Estimates for ideal, clean interfaces

Q: What does estimated r2SCAN+rVV10 give for Y(0001) on SrF2(110) (fluorite structure) (remark: this method failed a lab check: a work of adhesion's change between two substrates)?
A: The separation work is 0.82 J m⁻².

Task: estimate the estimated r2SCAN+rVV10 result for a gold (111) coating on strontium oxide (110) (remark: this method failed a lab check: a work of adhesion's change between two substrates).
Answer: separation work 1.1 J m⁻²

Task: estimate the estimated r2SCAN+rVV10 result for a copper (001) coating on calcium zirconate (001) (remark: this method failed a lab check: a work of adhesion's change between two substrates).
Answer: separation work 1.14 J m⁻²

Q: What does estimated r2SCAN+rVV10 give for a FeNi (100) (P4/mmm)/SrHg (100) (Pm-3m) stack?
A: The ideal work of separation (W_sep) is 2.42 J m⁻².

Task: estimate the estimated r2SCAN+rVV10 result for a tantalum triselenide (001) (P2_1/m)/nickel monoaluminide (110) (Pm-3m) stack.
Answer: ideal work of separation (W_sep) 1.07 J m⁻²

Q: What does estimated r2SCAN+rVV10 give for a beryllium (0001) coating on strontium orthotitanate (001) (remark: this method failed a lab check: a work of adhesion's change between two substrates)?
A: The separation work is 1.12 J m⁻².

Q: What does estimated r2SCAN+rVV10 give for Pmmn Cu3Sn(001) on I-42d ZnCN2(110) (remark: this method failed a lab check: work of separation)?
A: The ideal work of separation (W_sep) is 0.56 J m⁻².

Task: estimate the estimated r2SCAN+rVV10 result for a LaCu2 (10-11) (P6/mmm)/Pt3Ge (112) (I4/mcm) stack.
Answer: ideal work of separation (W_sep) 3.41 J m⁻²

Task: estimate the estimated r2SCAN+rVV10 result for a copper indium diselenide (101) (I-42d)/magnesium fluoride (110) (P4_2/mnm) stack.
Answer: ideal work of separation (W_sep) 0.53 J m⁻²

Q: What does estimated r2SCAN+rVV10 give for Fm-3m Cu(111) on P63/mmc Ta2AlC(0001)?
A: The ideal work of separation (W_sep) is 4.55 J m⁻².

Q: What does estimated r2SCAN+rVV10 give for a molybdenum disilicide (001) (I4/mmm)/molybdenum dioxide (100) (P4_2/mnm) stack?
A: The ideal work of separation (W_sep) is 1.8 J m⁻².

Task: estimate the estimated r2SCAN+rVV10 result for a lutetium niobate (110) (C2/c)/RbTbSe2 (10-14) (R-3m) stack.
Answer: ideal work of separation (W_sep) 0.76 J m⁻²

Task: estimate the estimated r2SCAN+rVV10 result for a ruthenium aluminide (111) (Pm-3m)/Bi2Te2Se (0001) (R-3m) stack (remark: this method failed a lab check: work of separation).
Answer: ideal work of separation (W_sep) 2.52 J m⁻²

Q: What does estimated r2SCAN+rVV10 give for a vanadium (110) (Im-3m)/iron monosilicide (100) (P2_13) stack (remark: this method failed a lab check: work of separation)?
A: The ideal work of separation (W_sep) is 5.44 J m⁻².

Task: estimate the estimated r2SCAN+rVV10 result for an yttrium tetraboride (001) (P4/mbm)/tantalum pentoxide (111) (C2/c) stack (remark: this method failed a lab check: work of separation).
Answer: ideal work of separation (W_sep) 2.44 J m⁻²

Task: estimate the estimated r2SCAN+rVV10 result for a CuZn (110) coating on Mo-terminated trimolybdenum silicide (001) (remark: this method has passed no lab check, and failed one on pairs that react).
Answer: separation work 3.09 J m⁻²

Task: estimate the estimated r2SCAN+rVV10 result for a nickel disilicide (111) (Fm-3m)/Nb3Te (111) (Pm-3n) stack.
Answer: ideal work of separation (W_sep) 3.51 J m⁻²

Task: estimate the estimated r2SCAN+rVV10 result for a strontium chloride (110) (Fm-3m)/Th3Sb4 (110) (I-43d) stack.
Answer: ideal work of separation (W_sep) 0.61 J m⁻²

Task: estimate the estimated r2SCAN+rVV10 result for a Cu6Sn5 (001) (C2/c)/zirconia (001) (P4_2/nmc) stack (remark: this method failed a lab check: work of separation).
Answer: ideal work of separation (W_sep) 0.79 J m⁻²

Task: estimate the estimated r2SCAN+rVV10 result for a LaRu2 (100) (Fd-3m)/tricalcium tungstate (010) (P2_1/c) stack (remark: this method failed a lab check: work of separation).
Answer: ideal work of separation (W_sep) 1.75 J m⁻²

Task: estimate the estimated r2SCAN+rVV10 result for a Ta5N6 (10-10) (P6_3/mcm)/Ti3Ge (110) (I-4) stack.
Answer: ideal work of separation (W_sep) 4.11 J m⁻²

Q: What does estimated r2SCAN+rVV10 give for an yttrium (0001) coating on yttrium hexaboride (111) (remark: this method has passed no lab check, and failed one on pairs that react)?
A: The separation work is 2.48 J m⁻².

Task: estimate the estimated r2SCAN+rVV10 result for Sr(001) on CoO-ended PtCoO2(01−11) (delafossite structure) (remark: this method has passed no lab check, and failed one on pairs that react).
Answer: separation work 2.49 J m⁻²

Task: estimate the estimated r2SCAN+rVV10 result for a HfSiS (001) (P4/nmm)/Ta2Ni (110) (I4/mcm) stack.
Answer: ideal work of separation (W_sep) 2.8 J m⁻²